- cubic AuPd2 [Fd-3m, #227]: ML-PBEsol electron-phonon resistivity at 300 K 9.0 μΩ cm
- trigonal Rb2Zn4O9 [P-3c1, #165], neutral vacancy on the O sublattice (VO), O-rich regime: ML-r2SCAN E_f -0.13 eV
- SiC(110) (F-43m) covered by YPd3(111) (Pm-3m): ML-r²SCAN+rVV10 with HSE06 band edges (remark: this method failed a lab check) n-type SBH 0.73 eV
- TiPtSn(110) (F-43m) covered by SrNb4O6(001) (P4/mmm): ML-r²SCAN+rVV10 with HSE06 band edges (remark: this method failed a lab check) n-type SBH 0.77 eV